# Approximate values from a learned model for real and hypothetical materials (not simulated directly)

Formula	Space group	Functional	Result
Sr2Ca5MgIn6Au2	P3m1, no. 156	ML-r²SCAN	fraction of daylight transmitted by a 10-nm-thick film 23.7 %
Sc7V3 intermetallic	C2/m, no. 12	ML-r²SCAN	ρλ along the most favorable axis 27.9 ×10⁻¹⁶ Ω m²
Zr4Ta12Cu6Sn3Ir	R3m, no. 160	ML-r²SCAN	ρλ along the most favorable axis 21.0 ×10⁻¹⁶ Ω m²
LaCu2Ga5 intermetallic	Immm, no. 71	ML-r²SCAN	intensity reflection coefficient at 633 nm 66.8 %
Na2GeCl6	R3, no. 146	ML-r2SCAN+rVV10	Young's modulus 20.0 GPa
Sc5As4Se	I4/m, no. 87	ML-r²SCAN	cohesive energy per atom 5.12 eV atom⁻¹
zirconium cobalt nickel germanide Zr3Co14NiGe21	I4/mmm, no. 139	ML-r²SCAN	Θ_D from the first moment of the phonon DOS 364 K
MnF3	R-3c	ML-r²SCAN	current spin polarization 100 %